Machine-learning estimates, not calculations

| Formula | Functional | Remark | Work of separation [J/m²] |
|---|---|---|---|
| Cmcm NbB(010) on Fm-3m Au(111) | estimated r2SCAN+rVV10 | - | 3.6 |
| cubic RuAl(100)/layered LiNbO$_{2}$(0001) | estimated r2SCAN+rVV10 | this method failed a lab check: work of separation | 1.4 |
| tetragonal Sn(101)/hexagonal MgB$_{2}$(10$\bar{1}$1) | estimated r2SCAN+rVV10 | - | 1.45 |
| body-centered tetragonal In(110)/rhombohedral ZnSnF$_{6}$(01$\bar{1}$2) | estimated r2SCAN+rVV10 | this method failed a lab check: work of separation | 0.44 |
| cubic Pd$_{16}$S$_{7}$(110)/AuCu3-type TmIn$_{3}$(110) | estimated r2SCAN+rVV10 | - | 3.16 |
| Pmn21 Cu2MgSiSe4(010) on Pmn21 Cu2HgSiSe4(010) | estimated r2SCAN+rVV10 | - | 0.6 |
| bcc Mo(110)/orthorhombic Ca$_{2}$Si(001) | estimated r2SCAN+rVV10 | this method failed a lab check: work of separation | 2.3 |
| tetragonal W$_{5}$Si$_{3}$(100)/hexagonal Ru(10$\bar{1}$1) | estimated r2SCAN+rVV10 | - | 3.81 |
| fcc Au(111)/hexagonal TaSi$_{2}$(0001) | estimated r2SCAN+rVV10 | - | 2.72 |
| I-42d SiO2(101) on P63/mmc LiNbO2(0001) | estimated r2SCAN+rVV10 | - | 1.31 |
| Au(111)/ZrO2-terminated BaZrO$_{3}$(001) | estimated r2SCAN+rVV10 | this method failed a lab check: a work of adhesion's change between two substrates | 0.89 |
| cubic ScS(100)/c-BN(100) | estimated r2SCAN+rVV10 | this method failed a lab check: work of separation | 2.54 |